Mg2ReH6 in No. 139 was studied in ML-PBEsol, where its estimated bandgap equals 0.0 eV.

Within ML-r²SCAN, LaRh2Cu3 in No. 162 is found to have an estimated bandgap of 0.0 eV.

Within ML-r²SCAN, Mg5ZrAg6 in P-4m2 is found to have an estimated bandgap of 0.0 eV.

Within ML-r²SCAN, RbLa3HfCd2Co2 in P63/mmc is found to have an estimated bandgap of 0.0 eV.

Within ML-r²SCAN, La3Rh7Ir2 in No. 166 is found to have an estimated bandgap of 0.0 eV.

Within ML-r²SCAN, Hf2Pt2In in No. 136 is found to have an estimated bandgap of 0.0 eV.

HoMgAlO4 in P3m1 was studied in ML-r²SCAN (remark: 4f levels left out), where its estimated bandgap equals 4.1 eV.

Na2TeI6 in No. 148 was studied in ML-r²SCAN+rVV10, where its estimated bandgap equals 2.2 eV.

B2TeSe2 in No. 194 was studied in ML-rev-vdW-DF2, where its estimated bandgap equals 0.2 eV.

Within ML-r²SCAN+rVV10, Li3InS3 in P21/c is found to have an estimated bandgap of 3.3 eV.

Within ML-r²SCAN, Y8NbAl2SiN13 in No. 5 is found to have an estimated bandgap of 1.6 eV.

Within ML-r²SCAN, KGa3Ni8 in No. 6 is found to have an estimated bandgap of 0.0 eV.

ordered BaInSn0.5Ge0.5 in No. 83 was studied in ML-r²SCAN, where its estimated bandgap equals 0.0 eV.

Within ML-r²SCAN, LaMg4Ir in No. 51 is found to have an estimated bandgap of 0.0 eV.

Within ML-r²SCAN, Er2ScC2 in No. 141 (remark: 4f levels left out) is found to have an estimated bandgap of 0.0 eV.

Rb2Pd9Pt4Rh2Te30 in No. 8 was studied in ML-r²SCAN+rVV10, where its estimated bandgap equals 0.0 eV.